# Values estimated by a neural network for possibly hypothetical materials

At the ML-HSE06 with spin–orbit coupling level, an AlGaAs (Al fraction 0.8125)/InAs heterostructure, strained to GaAs (001) (remark: this method failed a lab check) shows a hole barrier from the first layer into the second of -0.8 eV.